The numbers that follow are not calculations or measurements: all are machine-learned estimates of what the specified method would give. Some random noise has been added.

The entry for the YSi/Ge(001) interface with S at a site normally held by Ge (remark: an idealized interface) records the surrogate r2SCAN dopant segregation energy as -3.7 eV.
The surrogate r2SCAN value of the segregation energy for one Sn atom in place of a host Si atom at the interface of SiGe(001) with an overlayer of amorphous Hf0.7Al0.3O1.59N0.18 (remark: an idealized interface; a learned potential made the glass) is about 0.04 eV.
The dopant segregation energy (best interface site relative to the semiconductor interior, negative if the interface is preferred) obtained with surrogate r2SCAN for the P_Si substitutional defect sitting between the Pd film and the Si(111) surface (remark: an idealized interface) is -1.0 eV.
According to surrogate r2SCAN, the interfacial dopant segregation energy for Al at an interstitial site at the interface that Si(111) forms with Pt2Si (ThH2 type) (remark: an idealized interface) equals -2.9 eV.
[surrogate r2SCAN] The interfacial segregation energy for Cr at an interstitial site sitting between the VGe2 (CrSi2 type) film and the Si(001) surface (remark: an idealized interface) is -1.6 eV.
For an extra Nb atom between lattice sites at the interface between Ni3Ge and Si(111) (remark: an idealized interface), we find the surrogate r2SCAN dopant segregation energy (positive if the dopant prefers the semiconductor interior to every interface site) to be -1.23 eV.
In the case of substitutional Sn at the interface that Ge(111) forms with BaSi (remark: an idealized interface), the bulk-to-interface transfer energy (dopant energy at the best interface site minus that in the semiconductor) from surrogate r2SCAN is -0.5 eV.
Surrogate r2SCAN | the Sn/SiGe(110) interface with a substitutional Be atom (remark: an idealized interface) | solute segregation energy (energy with the dopant at its preferred interface site less that with it in the semiconductor) | -0.1 eV
Evaluating the interfacial dopant segregation energy for an interface between Pt (fcc) and Ge(111) containing an interstitial Sc atom (remark: an idealized interface) with surrogate r2SCAN gives -3.3 eV.
For the best-site segregation energy (interface minus semiconductor interior) of the C interstitial at the interface of Nb3Rh on Si(110) (remark: an idealized interface), surrogate r2SCAN yields -3.21 eV.
For the segregation energy (negative when the best interface site is more stable than a site inside the semiconductor) for an extra Mo atom between lattice sites sitting between the Hf3Si2 (U3Si2 type) film and the Si(001) surface (remark: an idealized interface), the surrogate r2SCAN value is about -2.5 eV.
